Rough figures, taken from calculations and perturbed at random

Calculations on diffusing B interstitials in WC-type TaN with approximate r2SCAN yield an energy barrier for diffusion (excluding formation) (within the (0 0 1) plane) of 0.48 eV. Calculations on the Si_Ag–V_Ag complex in Ag in Fm-3m (fcc) with approximate r2SCAN yield a diffusion barrier (in all three dimensions) of 0.38 eV. With approximate HSE06, we obtain for P migration by the interstitial mechanism in LaAlO3 in R-3c (rhombohedral, charge +5) (remark: r2SCAN's barrier changed by +0.54 eV from the smaller supercell to the larger, so it may not be converged in the cell's size) a rate-limiting migration barrier (in all three dimensions) of 1.55 eV. With approximate HSE06, we obtain for interstitial Ga diffusion in Al2O3 in R-3c (corundum, charge +1) a migration enthalpy (in all three dimensions) of 1.81 eV.